Output of a DFT surrogate for possibly hypothetical materials

We ran ML-r²SCAN+rVV10 with HSE06 band edges on a GaSb(111)A/AgYTe2(101) heterostructure and found that its barrier height for holes going from GaSb to AgYTe2 is 0.73 eV.

We ran ML-r²SCAN+rVV10 with HSE06 band edges on an InSe(0001) [P6_3/mmc]/Rb2SnCl6(111) heterostructure and found that its barrier height for holes going from InSe to Rb2SnCl6 is 2.29 eV.

When a SrHfO3(010)/trigonal SiO2(10-11) heterostructure, coincidence cell 2 is calculated with ML-r²SCAN+rVV10 with HSE06 band edges, the barrier height for holes going from SrHfO3 to SiO2 is 1.61 eV.

When a Sb2Te3(0001)/Cs2HgO2(101) heterostructure, coincidence cell 2 is calculated with ML-r²SCAN+rVV10 with HSE06 band edges, the barrier height for holes going from Sb2Te3 to Cs2HgO2 is 0.29 eV.

We ran ML-r²SCAN+rVV10 with HSE06 band edges on a KTaO3(100)/AgCl(100) heterostructure and found that its barrier height for holes going from KTaO3 to AgCl is -1.38 eV.

When Fd-3m Si(100) on C2/m Sb2AsS2(20-1) is calculated with ML-r²SCAN+rVV10 with HSE06 band edges, the barrier height for holes going from Si to Sb2AsS2 is -0.42 eV.

We ran ML-r²SCAN+rVV10 with HSE06 band edges on an AlAs(110)/CuFeO2(01-12) heterostructure and found that its barrier height for holes going from AlAs to CuFeO2 is 0.39 eV.

We ran ML-r²SCAN+rVV10 with HSE06 band edges on Pnma SrZnO2(001) on F-43m ZnTe(110) and found that its barrier height for holes going from SrZnO2 to ZnTe is -2.17 eV.

We ran ML-r²SCAN+rVV10 with HSE06 band edges on a SiO2(101) [P4_12_12]/Na2PtO2(001) heterostructure and found that its barrier height for holes going from SiO2 to Na2PtO2 is -4.07 eV.

When a ZnSiAs2(101)/TiO2(100) [P4_2/mnm] heterostructure is calculated with ML-r²SCAN+rVV10 with HSE06 band edges, the barrier height for holes going from ZnSiAs2 to TiO2 is 2.71 eV.

We ran ML-r²SCAN+rVV10 with HSE06 band edges on a Cu3VSe4(110)/SrF2(111) heterostructure and found that its barrier height for holes going from Cu3VSe4 to SrF2 is 5.00 eV.

When a Cr2O3(0001)/MgTiO3(0001) heterostructure is calculated with ML-r²SCAN+rVV10 with HSE06 band edges, the barrier height for holes going from Cr2O3 to MgTiO3 is 2.01 eV.

We ran ML-r²SCAN+rVV10 with HSE06 band edges on a CuAlS2(101)/MgI2(0001) heterostructure, coincidence cell 2 and found that its barrier height for holes going from CuAlS2 to MgI2 is 0.68 eV.

When a tetragonal ZrO2(001)/WSe2(0001) heterostructure is calculated with ML-r²SCAN+rVV10 with HSE06 band edges, the barrier height for holes going from ZrO2 to WSe2 is -3.68 eV.

When a tetragonal HfO2(001)/Ba2ZrS4(001) heterostructure is calculated with ML-r²SCAN+rVV10 with HSE06 band edges, the barrier height for holes going from HfO2 to Ba2ZrS4 is -2.30 eV.

We ran ML-r²SCAN+rVV10 with HSE06 band edges on a tetragonal GeO2(110)/Bi2Se3O10(11-1) heterostructure and found that its barrier height for holes going from GeO2 to Bi2Se3O10 is -0.44 eV.

We ran ML-r²SCAN+rVV10 with HSE06 band edges on a CaMoO4(001)/CuAlSe2(101) heterostructure and found that its barrier height for holes going from CaMoO4 to CuAlSe2 is -3.56 eV.

We ran ML-r²SCAN+rVV10 with HSE06 band edges on a SnO2(100)/Cs2SnCl6(111) heterostructure and found that its barrier height for holes going from SnO2 to Cs2SnCl6 is -0.66 eV.

We ran ML-r²SCAN+rVV10 with HSE06 band edges on a ScTaO4(110)/tetragonal BaTiO3(110) heterostructure, coincidence cell 3 and found that its barrier height for holes going from ScTaO4 to BaTiO3 is -0.52 eV.

When a RbSmS2(0001)/cubic CdS(110) heterostructure is calculated with ML-r²SCAN+rVV10 with HSE06 band edges (remark: 4f levels left out), the barrier height for holes going from RbSmS2 to CdS is 2.25 eV.

When a Si3Ge(110) [diamond structure (100)]/TiO2(110) [P4_2/mnm] heterostructure is calculated with ML-r²SCAN+rVV10 with HSE06 band edges, the barrier height for holes going from Si3Ge to TiO2 is 2.69 eV.

When Fm-3m LiI(100) on R-3m B(01-12) is calculated with ML-r²SCAN+rVV10 with HSE06 band edges, the barrier height for holes going from LiI to B is -2.07 eV.

We ran ML-r²SCAN+rVV10 with HSE06 band edges on an AlF3(01-12)/CdZnTe2(100) [zincblende (110)] heterostructure and found that its barrier height for holes going from AlF3 to CdZnTe2 is -6.73 eV.

We ran ML-r²SCAN+rVV10 with HSE06 band edges on a PdSe(100)/RbTmO2(10-14) heterostructure (remark: 4f levels left out) and found that its barrier height for holes going from PdSe to RbTmO2 is 0.69 eV.

When an YPO4(110)/trigonal SiO2(01-11) heterostructure is calculated with ML-r²SCAN+rVV10 with HSE06 band edges, the barrier height for holes going from YPO4 to SiO2 is -0.07 eV.

When a ZnSe(100)/ZnO(10-10) heterostructure, coincidence cell 3 is calculated with ML-r²SCAN+rVV10 with HSE06 band edges, the barrier height for holes going from ZnSe to ZnO is 1.24 eV.

We ran ML-r²SCAN+rVV10 with HSE06 band edges on a NaBr(100)/CdZnTe2(112) [zincblende (110)] heterostructure and found that its barrier height for holes going from NaBr to CdZnTe2 is -2.15 eV.

When an Ar(100)/LaCuO2(01-12) heterostructure is calculated with ML-r²SCAN+rVV10 with HSE06 band edges, the barrier height for holes going from Ar to LaCuO2 is -5.81 eV.

We ran ML-r²SCAN+rVV10 with HSE06 band edges on a BaO2(001)/rhombohedral InSe(0001) heterostructure and found that its barrier height for holes going from BaO2 to InSe is -0.05 eV.

When Pmn21 Te2SO7(010) on F-43m InSb(100) is calculated with ML-r²SCAN+rVV10 with HSE06 band edges, the barrier height for holes going from Te2SO7 to InSb is -4.56 eV.

We ran ML-r²SCAN+rVV10 with HSE06 band edges on a BeSiN2(010)/GdNbO4(110) heterostructure (remark: 4f levels left out) and found that its barrier height for holes going from BeSiN2 to GdNbO4 is 1.07 eV.

When Fm-3m LiBr(100) on P-4m2 AlInAs2(100) [zincblende (110)] is calculated with ML-r²SCAN+rVV10 with HSE06 band edges, the barrier height for holes going from LiBr to AlInAs2 is -2.82 eV.